Machine-learning estimates, not calculations

ML-estimated r2SCAN+rVV10 run on Cmcm BaPd(010) deposited on P6_3/m PrBr3(11-20) (remark: this method failed a lab check: work of separation) finished: work of separation = 0.48 J/m²
ML-estimated r2SCAN+rVV10 run on Fm-3m GdSb(100) on Immm V3B4(001) finished: work of separation = 2.77 J/m²
ML-estimated r2SCAN+rVV10 run on Cmcm YGe(111) on Fm-3m Li2O(111) (remark: this method failed a lab check: work of separation) finished: work of separation = 0.72 J/m²
ML-estimated r2SCAN+rVV10 run on Pm-3m ThRh3(100) on P6/mmm VB2(10-12) finished: work of separation = 5.6 J/m²
ML-estimated r2SCAN+rVV10 run on P4/nmm Bi2OS2(001) on P-42m AgIn5Se8(001) finished: work of separation = 0.38 J/m²
ML-estimated r2SCAN+rVV10 run on P-3m1 Ti2O(01-11) deposited on Fm-3m CdF2(110) (remark: this method failed a lab check: work of separation) finished: work of separation = 2.3 J/m²
ML-estimated r2SCAN+rVV10 run on Im-3m Nb(110) deposited on Fm-3m K2Se(111) (remark: this method failed a lab check: work of separation) finished: work of separation = 0.52 J/m²
ML-estimated r2SCAN+rVV10 run on Fm-3m Al(111) deposited on Pnma BaCl2(100) (remark: this method failed a lab check: work of separation) finished: work of separation = 0.37 J/m²
ML-estimated r2SCAN+rVV10 run on P6_3/m Nb3S4(10-10) deposited on R-3c AlF3(01-12) (remark: this method failed a lab check: work of separation) finished: work of separation = 0.65 J/m²
ML-estimated r2SCAN+rVV10 run on Cmc2_1 MoP2(111) deposited on P-42_1c Pd4Se(110) finished: work of separation = 3.07 J/m²
ML-estimated r2SCAN+rVV10 run on P6_3/mmc Co(0001) deposited on R-3m As(0001) finished: work of separation = 1.56 J/m²
ML-estimated r2SCAN+rVV10 run on I4/mcm TiSb2(112) deposited on P4_2/mnm MgF2(101) (remark: this method failed a lab check: work of separation) finished: work of separation = 0.61 J/m²
ML-estimated r2SCAN+rVV10 run on P-3m1 BaMg2Bi2(10-11) deposited on I4/mcm BaTe2(100) finished: work of separation = 0.51 J/m²
ML-estimated r2SCAN+rVV10 run on I4/mmm VNi3(112) deposited on R-3m TlBiTe2(10-14) (remark: this method failed a lab check: work of separation) finished: work of separation = 2.33 J/m²
ML-estimated r2SCAN+rVV10 run on P6_3/mmc AgCoO2(0001) deposited on R-3c GaF3(0001) finished: work of separation = 1.39 J/m²
ML-estimated r2SCAN+rVV10 run on I4/mmm WSi2(001) on R-3c Ni3C(10-14) finished: work of separation = 4.89 J/m²